Surrogate-model predictions for known or invented materials:

Task: estimate the ML-r2SCAN+U shifted to the HSE06 gap result for ZnFeSb(PO4)2F2 [P1].
Answer: Abbe number 21